orthorhombic ScZr₂In₃ (112) (#65)
functional: ML-r²SCAN
adsorption energy E_ads of H at the r2SCAN level: -1.00 eV

tetragonal Tl₃InTe₄ (#115)
functional: ML-r²SCAN
B0: 22.4 GPa

monoclinic ordered Zr₀.₂₅Ti₀.₇₅O₂ (#3)
functional: ML-r²SCAN
r2SCAN electronic dielectric constant: 6.13

tetragonal CuGaS₂ (#122), Ne in an interstitial position (Neᵢ)
functional: an ML model of the study of a defect (r2SCAN+rVV10, against HSE06's band edges)
remark: further charges may be stable
defect formation energy (DFE) with EF at the center of the band gap, under defect-favoring growth conditions: 2.20 eV

orthorhombic CsHoCdTe₃ (#63), Sr-on-Cs substitution (Sr_Cs), at the allowed chemical potentials that minimize its formation energy
functional: ML-r2SCAN+rVV10 with HSE06 band edges
remark: further charges may be stable
formation energy (EF = Eg/2): 1.02 eV

SnS monolayer/NiTe₂ interface
functional: ML-r2SCAN+rVV10
unrelaxed interfacial cleavage energy: 0.40 J m-2

triclinic RbMn₇Cr₂SnO₁₂ (100) (#2), from the bulk band edges
functional: ML-r2SCAN+U
ionisation energy: 3.46 eV

film of W on CdS (0001)
functional: ML-r²SCAN
specific interface energy γi: 1.35 J m-2

phosphorene monolayer/PdBi₂ interface
functional: ML-r2SCAN+rVV10
unrelaxed interfacial cleavage energy: 0.42 J m-2

phosphorene monolayer/Ti₂CCl₂ interface
functional: ML-r2SCAN+rVV10 with HSE06 band edges
remark: this method failed a lab check
electron Schottky barrier: 0.81 eV

orthorhombic Na₃La₂(ScO₃)₃ (011) (#38), from the bulk band edges
functional: ML-r²SCAN
ionisation energy: 4.80 eV

hexagonal Li₃Ga₈B₃C₂ (#194)
functional: ML-r²SCAN
resistivity ρ at 300 K: 38.2 uOhm cm